crystal  symmetry  functional  result
AlO4C  Ama2, no. 40  ML-r2SCAN meta-GGA  electron mass (along c) 9.0 m_e
GdY3O6 (21-34)  R-3, no. 148  ML-r2SCAN meta-GGA  filled surface states above valence top 0.74 eV
Mg2Rb3H7  P2_12_12_1, no. 19  ML-r2SCAN meta-GGA  vibrational free energy (100 K) 91.8 meV/atom
Al3Au2IrHf3  P-62m, no. 189  ML-r2SCAN meta-GGA  cohesive energy with spin-orbit coupling 5.56 eV/atom